Predictions of a model fitted to DFT for real and hypothetical materials:

Formula; Space group; System; Theory; Remark; IP [eV]
(210) SrCdHf2O6 surface; P42/nmc; from the bulk band edges; ML-DFT (r2SCAN); -; 5.88
(120) L-LiTa3O8 surface; -; from the bulk band edges; ML-hybrid DFT (HSE06); -; 9.95
NaSbF6; Fm-3m; (211) surface, from the bulk band edges; ML-DFT (r2SCAN); -; 10.70
(21-31) Cs3InCl6 surface; P-31c; from the bulk band edges; ML-r2SCAN+rVV10; -; 6.69
(112) Li2BaPu2O7 surface; I4/mmm; from the bulk band edges; ML-hybrid DFT (HSE06); -; 6.03
Ca8P5Cl; I-4; (100) surface, from the bulk band edges; ML-DFT (r2SCAN); -; 3.81
Au2ScO4; C2/c; (11-1) surface, from the bulk band edges; ML-DFT (r2SCAN); -; 6.06
(0001) H16C27N8 surface; P63/mmc; from the bulk band edges; ML-hybrid DFT (HSE06); -; 4.89
(103) BaLa2NiO5 surface; Immm; from the bulk band edges; ML-r2SCAN+U; -; 4.41
(01-11) AlNbN2 surface; P-3; from the bulk band edges; ML-hybrid DFT (HSE06); -; 3.81
(100) GeAs4S8 surface; F-43m; from the bulk band edges; ML-hybrid DFT (HSE06); -; 5.70
(10-10) Ag2UF6 surface; P-3; from the bulk band edges; ML-r2SCAN+U; -; 6.02
(20-1) Dy2(CN2)3 surface; C2/m; from the bulk band edges; ML-DFT (r2SCAN); 4f levels left out; 6.06
(100) antiperovskite Li3HTe surface; -; from the bulk band edges; ML-hybrid DFT (HSE06); -; 4.65
(110) Ca9As2S4O24 surface; C2/c; from the bulk band edges; ML-hybrid DFT (HSE06); -; 6.80
Zn7Fe22O40; Cm; (131) surface, from the bulk band edges; ML-hybrid DFT (HSE06); -; 6.66